Approximate values from a learned model for materials that may not exist (not calculations)

GaLu/ZrO2 interface, with 4.5 interfacial O atoms per nm² by ML-DFT-r2SCAN (remark: a learned potential made the glass; this method failed a lab check) → effective work function 3.52 eV
LiAgCdGeS4 (I-4) by ML-r2SCAN+rVV10 → B0 54 GPa
1L-MoTe2/Rh (110) interface by ML-r2SCAN+rVV10 with HSE06 band edges (remark: this method failed a lab check) → n-SBH 0.76 eV
AgAsIr2 (Pmn21) by ML-r2SCAN+rVV10 → predicted VBM–CBM gap 0.00 eV
As3B2Ga2In7P8 (I-4m2), 300 K by ML-r2SCAN+rVV10 → kL (no isotope scattering) 17.6 W/mK
CdCs2GeTe4 (Fddd) by ML-r2SCAN+rVV10 → predicted VBM–CBM gap 1.10 eV
CMn2Mo4 (Fd-3m) by ML-DFT-r2SCAN → ρ(300 K) 95 μΩ cm
LuTaO4/InAlAs2 stack by ML-r2SCAN with hybrid band edges (remark: a learned potential made the glass; this method failed a lab check) → conduction band offset (barrier for electrons) 1.46 eV
vanadium dioxide (I41/a), (110) slab, from the bulk band edges by ML-DFT-HSE06 → E_vac − E_VBM 7.03 eV
Ba2Au5Ge2 (P4/mmm), (113) surface by ML-DFT-PBEsol → work function φ 3.46 eV
O3SbY (Pnma) by ML-r2SCANh (remark: without LO-TO splitting) → top zone-centre optical mode 654 cm-1
amorphous Ti58Sb42 oxynitride with 39% N by ML-DFT-r2SCAN (remark: a learned potential made the glass) → formation energy -1.66 eV per atom
(As2H4)(H2O)6(As4O4)4 (Pna21) by ML-DD-RSH-CAM with r2SCAN's spin-orbit coupling → predicted VBM–CBM gap 5.46 eV
HfS2 (P63mc), S on Hf's site by ML-DD-RSH-CAM (remark: further charges may be stable) → (0/+) CTL above the VBM 0.50 eV
strontium orthogermanate (P21/m) by ML-DFT-r2SCAN → r2SCAN-BTE orientationally averaged lattice thermal conductivity at 300 K in the isotopically pure limit 2.40 W/mK
interface of Cd0.4375Mg0.5625S0.8125Te0.1875 with Al0.0625Ga0.9375As0.0625Sb0.9375, pseudomorphic on InP(001) by ML-HSE06 + SOC (remark: this method failed a lab check) → conduction band offset of Al0.0625Ga0.9375As0.0625Sb0.9375 with respect to Cd0.4375Mg0.5625S0.8125Te0.1875 0.31 eV